Calculated results with some random noise added

Formula	System	Theory	Remark	Binding energy of the +2 complex [eV]
monoclinic HfO2	S on O's site next to W on Hf's site	approximate HSE06	a level of S_O–W_Hf may be missing	0.73